Estimates for ideal, clean interfaces

* Fm-3m KBr(100) on Fm-3m PbSe(100): estimated r2SCAN+rVV10 work of separation 0.24 J/m²
* MgCO3(10−14) (calcite type)/Ni(111) interface: estimated r2SCAN+rVV10 (remark: this method failed a lab check: a work of adhesion's change between two substrates) work of separation 0.66 J/m²
* orthorhombic NiGe(011)/cubic LaS(100) interface: estimated r2SCAN+rVV10 work of separation 1.69 J/m²
* half-Heusler NbFeSb(110)/cubic GaSb(110) interface: estimated r2SCAN+rVV10 work of separation 2.41 J/m²
* LiCl(001) (rock salt type)/Ni(001) interface: estimated r2SCAN+rVV10 (remark: this method failed a lab check: a work of adhesion's change between two substrates) work of separation 0.61 J/m²
* cubic Mo3Ge(100)/rhombohedral BaGeF6(10-10) interface: estimated r2SCAN+rVV10 (remark: this method failed a lab check: work of separation) work of separation 0.87 J/m²
* orthorhombic Sb2S3(100)/scheelite-type SrZnF4(001) interface: estimated r2SCAN+rVV10 work of separation 0.28 J/m²
* hcp Er(0001)/tetragonal TaMoN(001) interface: estimated r2SCAN+rVV10 work of separation 2.8 J/m²
* cubic LiCl(100)/tetragonal ZnGa2Se4(001) interface: estimated r2SCAN+rVV10 work of separation 0.42 J/m²
* cubic LiZn(100)/body-centered tetragonal In(110) interface: estimated r2SCAN+rVV10 work of separation 1.51 J/m²
* P63/mmc Pt2Si3(0001) on P63/mmc Al5C3N(0001): estimated r2SCAN+rVV10 (remark: this method failed a lab check: work of separation) work of separation 1.61 J/m²
* YB-terminated YB2(11−21) (aluminium diboride type)/Zr(0001) interface: estimated r2SCAN+rVV10 (remark: this method has passed no lab check, and failed one on pairs that react) work of separation 3.47 J/m²
* I4/mmm K2MgH4(001) on Fm-3m CaF2(111): estimated r2SCAN+rVV10 work of separation 0.24 J/m²
* SiO2(101) [P4_12_12]/trigonal MgO2H2(0001) interface: estimated r2SCAN+rVV10 work of separation 0.77 J/m²